Rough figures, taken from calculations and perturbed at random.

The approximate r2SCAN+rVV10 functional places the W_sep for Pca21 HfO2(110) on a F-43m CdS(110) substrate at 1.09 J m⁻².
For the W_sep of P63/mmc InSe(0001) on I4/mmm KAgO(110), approximate r2SCAN+rVV10 yields about 0.5 J m⁻².
Q: What is the approximate r2SCAN+rVV10 W_sep for V(110) on KTaO3(110) (cubic perovskite structure) (remark: the interface didn't stay intact; this method failed a lab check: a work of adhesion's change between two substrates)? A: 2.30 J m⁻².
Applied to Fm-3m K2PtCl6(111) on P-3m1 La2O3(0001), approximate r2SCAN+rVV10 gives the W_sep as 0.4 J m⁻².
Density functional theory with approximate r2SCAN+rVV10 puts the W_sep for Pnma Ca2Ge(100) on a P2/c ZnWO4(010) substrate at about 0.7 J m⁻².
In this work, the W_sep for Pnma FeB(110) on an I-4 ZnAl2Te4(100) substrate (remark: this method failed a lab check: work of separation) at the approximate r2SCAN+rVV10 level is about 1.4 J m⁻².
Entry for F-43m AlAs(111)A on a P-421m BaS3(101) substrate: approximate r2SCAN+rVV10 W_sep = about 1.75 J m⁻².
Using approximate r2SCAN+rVV10, we find that the W_sep for R3m InSe(0001) on Amm2 BaTiO3(100) is 0.4 J m⁻².
For Fm-3m CaF2(111) on a C2/m As2Te3(100) substrate, we find the approximate r2SCAN+rVV10 W_sep to be 0.50 J m⁻².
The short answer is that the approximate r2SCAN+rVV10 W_sep for Pm-3m NiAl(110) on a P63/mmc InGaO3(11-20) substrate (remark: this method failed a lab check: work of separation) is about 2.55 J m⁻².
Density functional theory with approximate r2SCAN+rVV10 puts the W_sep for R-3c AlF3(0001) on a Pbcm PbO(100) substrate at about 0.11 J m⁻².
With exchange and correlation described by approximate r2SCAN+rVV10, the W_sep for C2/c Nb2O5(111) on a P2/c ScTaO4(010) substrate is 0.47 J m⁻².
Approximate r2SCAN+rVV10 predicts the W_sep for Cm AlGa3N4(010) [wurtzite (11-20)] on a R-3m CdCN2(01-12) substrate to be 0.57 J m⁻².
The entry for Fm-3m BaSe(100) on a P-3m1 BaMg2Sb2(10-11) substrate records the approximate r2SCAN+rVV10 W_sep as 0.7 J m⁻².
For reference, the approximate r2SCAN+rVV10 W_sep for P21/c La2SiO5(10-1) on a R-3 ZnTiO3(10-14) substrate is about 1.61 J m⁻².
